1. Si0.90625Ge0.09375/Si0.875Ge0.125 on Si0.53125Ge0.46875(001): ML-HSE06+SOC (remark: this method failed a lab check) conduction band step from the first layer to the second layer 0.0 eV
2. β-Al1.25In0.5Ga0.25O3/β-Al1.25In0.25Ga0.5O3 heterojunction, (001) orientation, at the in-plane lattice constant of β-AlIn0.25Ga0.75O3: an ML model of a dielectric-dependent hybrid+SOC (remark: this method failed a lab check) conduction band step from the first layer to the second layer 0.2 eV
3. W (Im-3m), dilute Ge solute: ML-DFT-r2SCAN ΔH_sol (elemental solute reference) 1.2 eV
4. Ca3Hf on amorphous SiO2: ML-DFT-r2SCAN (remark: a learned potential made the glass; this method failed a lab check) effective work function 3.0 eV
5. BaEr2S4(100) surface (Pnma, orthorhombic), from the bulk band edges: ML-DFT-r2SCAN (remark: 4f levels left out) E_vac − E_VBM 4.4 eV
6. melt-quenched amorphous As39Sb18Se43: ML-r2SCAN+rVV10 (remark: a learned potential made the glass) mass density 4.9 g/cm³
7. TaTcS4(111) surface (Pm, monoclinic), from the bulk band edges: ML-DFT-r2SCAN E_vac − E_VBM 5.5 eV
8. Ti5Mo (Cmmm, orthorhombic): ML-DFT-r2SCAN plasma frequency 3.4 eV
9. RhPSe(110) surface (P2_13, cubic), from the bulk band edges: ML-r2SCAN+rVV10 E_vac − E_VBM 5.5 eV
10. ordered Hg0.5Zn0.5SnP2 (I-4, tetragonal): ML-DFT-HSE06 predicted VBM–CBM gap 1.0 eV
11. ordered Mg0.25Hg0.25Cd0.5S (I-4, tetragonal), temperature: 300: ML-DFT-r2SCAN direction-averaged phonon thermal conductivity of the isotopically pure crystal at 300 K from the Boltzmann transport equation with r2SCAN 2.0 W/(m·K)
12. amorphous TmAlO3/4H-SiC interface: ML-r2SCAN with hybrid band edges (remark: a learned potential made the glass; this method failed a lab check; 4f levels left out) conduction band step from the semiconductor to the insulator 0.7 eV
13. amorphous Hf0.5In0.5O1.07N0.46/4H-SiC interface: ML-r2SCAN with hybrid band edges (remark: a learned potential made the glass; this method failed a lab check) conduction band step from the semiconductor to the insulator -1.3 eV
14. SrGeO2(201) surface (Pnma, orthorhombic): ML-DFT-r2SCAN E_vac − E_VBM 4.2 eV
15. C16H14Cl2Cu2N2O2 (P2_1/c, monoclinic): ML-r2SCAN+rVV10 hole effective mass 9 m0
16. Ca4NiO6(11-20) surface (R-3c, rhombohedral), from the bulk band edges: ML-DFT-HSE06 E_vac − E_VBM 5.2 eV